Estimated by a model fitted to DFT

film of tetragonal Ba<sub>2</sub>Nb<sub>5</sub>O<sub>9</sub>(001) on cubic Fe(110) by ML-predicted r²SCAN+rVV10 → interface separation energy 2.06 J/m2